Surrogate-model predictions

Formula  Symmetry  System  Method  Remark  Result
2H-MoS2  -  Na on Mo's site next to Ti on Mo's site  estimated HSE06  shallow levels aren't counted  position of the 0/-1 level above the VBM 0.02 eV
HfZrO4  Pc  single Ca atom replacing Zr as a nearest neighbour of a single In atom replacing Hf, an ordered alloy  ML-predicted HSE06  shallow levels aren't counted  ε(-1/-3) − E_V 1.48 eV
monoclinic ZrO2  P21/c  nearest-neighbor pair of a Cl atom at an interstitial site and a N_O substitution  estimated HSE06  shallow levels aren't counted  -1/-2 level, VBM-referenced 3.88 eV
wurtzite GaN  -  nearest-neighbour configuration of Ag at a site normally held by Ga and the Ag_Ga substitutional defect  ML-estimated HSE06  shallow levels aren't counted  ε(-3/-4) above the valence band maximum 2.83 eV
alpha-quartz GeO2  P3121  C substituting for O next to substitutional Li on the Ge sublattice  estimated HSE06  shallow levels aren't counted  -2/-3 level, VBM-referenced 5.33 eV
wurtzite AlN  P63mc  complex of B on the Al site and Na substituting for Al  estimated HSE06  shallow levels aren't counted  transition level above valence band (+1/0) 0.63 eV
BN  F-43m  substitutional cadmium on the boron sublattice next to zirconium at a boron site  estimated HSE06  shallow levels aren't counted  transition level above valence band (+1/0) 0.77 eV
hafnon (HfSiO4)  -  Fe at a Si site next to P in place of one Si atom  surrogate HSE06  shallow levels aren't counted  -1/-3 level relative to the VBM 6.14 eV